a-ZrO2 with a crystalline RhBa overlayer, interfacial oxygen 4.5 nm⁻² by ML-r2SCAN (remark: a learned potential made the glass) => unrelaxed work of separation 2.82 J/m^2
a-Al2O3 with a crystalline Ta3Lu overlayer, interfacial oxygen 2 nm⁻² by ML-r2SCAN (remark: a learned potential made the glass) => unrelaxed work of separation 3.37 J/m^2
largely disordered Ru3Pb on amorphous ZrO2 with 2 O/nm² between them by ML-r2SCAN (remark: a learned potential made the glass) => unrelaxed work of separation 1.93 J/m^2
V3Nb on amorphous Al2O3 by ML-r2SCAN (remark: a learned potential made the glass) => unrelaxed work of separation 3.11 J/m^2
largely disordered Tl on amorphous HfO2 by ML-r2SCAN (remark: a learned potential made the glass) => unrelaxed work of separation 0.32 J/m^2
a-ZrO2 with an AgMn overlayer by ML-r2SCAN (remark: a learned potential made the glass) => unrelaxed work of separation 0.58 J/m^2
a-HfO2 with a crystalline TaZrN2 overlayer by ML-r2SCAN (remark: a learned potential made the glass) => unrelaxed work of separation 1.23 J/m^2
crystalline Os on amorphous SiO2 by ML-r2SCAN (remark: a learned potential made the glass) => unrelaxed work of separation 0.63 J/m^2
a-SiO2 with a Sr3Al overlayer by ML-r2SCAN (remark: a learned potential made the glass) => unrelaxed work of separation 2.85 J/m^2
a-SiO2 with a largely disordered W3La overlayer by ML-r2SCAN (remark: a learned potential made the glass) => unrelaxed work of separation 2.94 J/m^2
a-ZrO2 with a crystalline Mo3Ti overlayer, interfacial oxygen 2 nm⁻² by ML-r2SCAN (remark: a learned potential made the glass) => unrelaxed work of separation 3.22 J/m^2
a-SiO2 with a crystalline MoZrN2 overlayer by ML-r2SCAN (remark: a learned potential made the glass) => unrelaxed work of separation 1.37 J/m^2